However they are worded, all statements below give machine-learned estimates of the named method's results, not calculations or measurements. Some random noise has been added.

The relaxed interfacial work of separation that ML-predicted r²SCAN assigns to the Mo(110)/La2O3(0001) (A-type sesquioxide type) stack with 6.5e14 oxygen atoms per square centimetre between the layers (remark: not checked against measurements) is about 1.5 J/m².
For reference, the ML-predicted r2SCAN+rVV10 film-substrate work of separation (including relaxation, with the impurity remaining on the surface where it is more stable) for an overlayer of Rh(111) on LiGaO2(010) (β-NaFeO2 type) with fluorine at an areal density of 2.5 nm^-2 at the buried interface (remark: this method failed a lab check: a work of adhesion's change between two substrates) is 1.50 J/m².
For a layer of Ca(001) on a substrate of Ga2O3(100) (β-gallia structure) with magnesium at an areal density of 13.7 nm^-2 sandwiched between them (remark: this method failed a lab check: a work of adhesion's change between two substrates), we find the ML-predicted r2SCAN+rVV10 relaxed work of separation (cost per unit area of detaching the film, with the impurity on the more favourable face) to be about 1.31 J/m².
Method: ML-predicted r2SCAN+rVV10; property: relaxed work of separation; structure: the Au(111)/CeO2(110) (fluorite type) junction incorporating hydrogen at a coverage of 0.55 ML (remark: this method failed a lab check: a work of adhesion's change between two substrates); value: 0.7 J/m².
According to ML-predicted r²SCAN, the work of separation (relaxed, with the impurity staying on whichever surface gives the lower energy) for Pt3Sn(111) bonded to TiC(001) (rock salt type) with 2.1 atoms of sulfur per square nanometre in between (remark: not checked against measurements) equals 1.2 J/m².
For Al3Sc(111) in contact with TiSi(001) (FeB type) across an interface containing hydrogen at a coverage of 0.95 ML (remark: not checked against measurements), the relaxed adhesion energy (work per area to split the interface, minimized over which surface keeps the impurity) expected from ML-predicted r²SCAN is about 1.33 J/m².
For the Ir(001)/NaF(001) (rock salt type) interface with oxygen at a coverage of 0.62 ML (remark: this method failed a lab check: a work of adhesion's change between two substrates), we find the ML-predicted r2SCAN+rVV10 interfacial work of separation (both surfaces relaxed, impurity retained by the one that binds it more strongly) to be 0.6 J/m².
Checked the ML-predicted r2SCAN+rVV10 work of separation for a film of Ag(001) on Ga2O3(100) (β-gallia structure) with titanium at a coverage of 3/4 ML at the interface (remark: this method failed a lab check: a work of adhesion's change between two substrates) and got 1.7 J/m².
